Machine-learning estimates for possibly hypothetical materials (not first-principles results):

When a Se-on-Tc antisite defect in Tc4Se4SO3 (P63mc, no. 186) is calculated with ML-DD-RSH-CAM (remark: further charges may be stable), the (+1/0) CTL above the VBM is 0.39 eV. When a missing Mg atom (v(Mg)) in Al2 Mg1 Te4 (R-3m) is calculated with ML-r2SCAN+rVV10 with HSE06 band edges (remark: further charges may be stable), the (+1/0) CTL above the VBM is 0.18 eV. When a substitutional Si impurity at the Zn site (Si(Zn)) in O2 S1 Zn3 (Cc) is calculated with ML-r2SCAN+rVV10 with HSE06 band edges (remark: further charges may be stable), the (+1/0) CTL above the VBM is 2.34 eV. We ran ML-DD-RSH-CAM on interstitial O in K2ZnV2O7 (P42/mnm) (remark: further charges may be stable) and found that its (+1/0) CTL above the VBM is 2.58 eV. We ran ML-DD-RSH-CAM on a substitutional Ge impurity at the N site (Ge(N)) in N2 Si1 (Pbam) (remark: further charges may be stable) and found that its (+1/0) CTL above the VBM is 2.41 eV. We ran ML-HSE06 hybrid DFT on a Sb self-interstitial (Sb(i)) in In1 Sb3 Se6 (P2_1/m) (remark: further charges may be stable) and found that its (+1/0) CTL above the VBM is 0.86 eV. We ran ML-r2SCAN with HSE06 band edges on a substitutional Bi impurity at the Si site (Bi(Si)) in F1 I1 S1 Si1 (P4/nmm) (remark: further charges may be stable) and found that its (+1/0) CTL above the VBM is 0.82 eV. When Sb on Sn's site in Cu2CdSnSe2S2 (Fmm2) is calculated with ML-HSE06 hybrid DFT (remark: further charges may be stable), the (+1/0) CTL above the VBM is 0.67 eV.